{"compound": "B2 Cu1 Mn2 Rh5", "space_group": "P4/mbm, #127", "method": "ML-r2SCAN", "localised surface plasmon Q factor (−ε_1/ε_2) for 633 nm light": 0.09}
{"compound": "CrAuAl", "space_group": "P4/nmm", "method": "ML-r2SCAN", "localised surface plasmon Q factor (−ε_1/ε_2) for 633 nm light": 0.04}
{"compound": "C3 Gd3 In2 Ti1 V3", "space_group": "F-43m, #216", "method": "ML-r2SCAN", "localised surface plasmon Q factor (−ε_1/ε_2) for 633 nm light": 0.02}
{"compound": "Ca1 Cu2 Ga5", "space_group": "Immm, #71", "method": "ML-r2SCAN", "localised surface plasmon Q factor (−ε_1/ε_2) for 633 nm light": 0.33}
{"compound": "Ag5 Si1", "space_group": "P1, #1", "method": "ML-r2SCAN", "localised surface plasmon Q factor (−ε_1/ε_2) for 633 nm light": 0.71}
{"compound": "CaAl3In4", "space_group": "R32", "method": "ML-r2SCAN", "localised surface plasmon Q factor (−ε_1/ε_2) for 633 nm light": 1.08}
{"compound": "Al2 Au2 Pt3", "space_group": "C2/m, #12", "method": "ML-r2SCAN", "localised surface plasmon Q factor (−ε_1/ε_2) for 633 nm light": 0.41}
{"compound": "Li8Al12AgPt3", "space_group": "Cm", "method": "ML-r2SCAN", "localised surface plasmon Q factor (−ε_1/ε_2) for 633 nm light": 0.22}
{"compound": "Ir2 Rh1 Ti1", "space_group": "Amm2, #38", "method": "ML-r2SCAN", "localised surface plasmon Q factor (−ε_1/ε_2) for 633 nm light": 0.00}
{"compound": "Al2 Nb1 Sb1", "space_group": "P4/mmm, #123", "method": "ML-r2SCAN", "localised surface plasmon Q factor (−ε_1/ε_2) for 633 nm light": 0.10}
{"compound": "CaLa2ZnSi3", "space_group": "P3m1", "method": "ML-r2SCAN", "localised surface plasmon Q factor (−ε_1/ε_2) for 633 nm light": 0.00}
{"compound": "Gd1 Mn6 Sn6", "space_group": "P6/mmm, #191", "method": "ML-r2SCAN", "localised surface plasmon Q factor (−ε_1/ε_2) for 633 nm light": 0.12}
{"compound": "S40 Sr4 V25", "space_group": "P2/m, #10", "method": "ML-r2SCAN", "localised surface plasmon Q factor (−ε_1/ε_2) for 633 nm light": 0.00}
{"compound": "In7 Mg4 Sc1", "space_group": "P-3m1, #164", "method": "ML-r2SCAN", "localised surface plasmon Q factor (−ε_1/ε_2) for 633 nm light": 0.96}
{"compound": "Ag6 Al6 Sn1", "space_group": "Immm, #71", "method": "ML-r2SCAN", "localised surface plasmon Q factor (−ε_1/ε_2) for 633 nm light": 0.76}
{"compound": "As2 Co2 Pt10 Sr1 Zn2", "space_group": "P21/m, #11", "method": "ML-r2SCAN", "localised surface plasmon Q factor (−ε_1/ε_2) for 633 nm light": 0.20}
{"compound": "Zr6In6Sn3Sb", "space_group": "Imm2", "method": "ML-r2SCAN", "localised surface plasmon Q factor (−ε_1/ε_2) for 633 nm light": 0.00}
{"compound": "Au6 Ca2 Sn3", "space_group": "P-62m, #189", "method": "ML-r2SCAN", "localised surface plasmon Q factor (−ε_1/ε_2) for 633 nm light": 0.52}
{"compound": "Co1 Hf1 Mg1 Ni1", "space_group": "F-43m, #216", "method": "ML-r2SCAN", "localised surface plasmon Q factor (−ε_1/ε_2) for 633 nm light": 0.10}
{"compound": "Cd6 Hf7 Sb9 Sn7", "space_group": "Amm2, #38", "method": "ML-r2SCAN", "localised surface plasmon Q factor (−ε_1/ε_2) for 633 nm light": 0.00}
{"compound": "Ca1 La4 Pd5", "space_group": "P2/c, #13", "method": "ML-r2SCAN", "localised surface plasmon Q factor (−ε_1/ε_2) for 633 nm light": 0.10}
{"compound": "Ga1 Nb14 W1", "space_group": "P4/m, #83", "method": "ML-r2SCAN", "localised surface plasmon Q factor (−ε_1/ε_2) for 633 nm light": 0.42}
{"compound": "Bi3 O8 Sn1 Zn2", "space_group": "P-1, #2", "method": "ML-r2SCAN", "localised surface plasmon Q factor (−ε_1/ε_2) for 633 nm light": 0.00}
{"compound": "Dy2Al6Cu6Si2Ni3", "space_group": "Cmmm", "method": "ML-r2SCAN", "localised surface plasmon Q factor (−ε_1/ε_2) for 633 nm light": 0.11}